Crystal; Symmetry; System; Method; Remark; Result
Cd0.125Mg0.875S/Ge0.90625Sn0.09375 on GaAs(001); -; -; ML-HSE06+SOC; this method failed a lab check; barrier height for holes going from Cd0.125Mg0.875S to Ge0.90625Sn0.09375 -2.49 eV
melt-quenched amorphous Ga42B41Fe17; -; -; ML-r²SCAN; "a learned potential made the glass; the modulus is about 15% above a fully relaxed glass's"; Young modulus 129 GPa
monoclinic Cs3CeTm2Te6; #12; Ce and Tm on each other's sites, charge: 0; ML-r2SCAN+rVV10; -; close anti-site pair energy 0.00 eV
TiNi12Sn3; P4/mmm; -; ML-r²SCAN; -; estimated band-gap energy 0.00 eV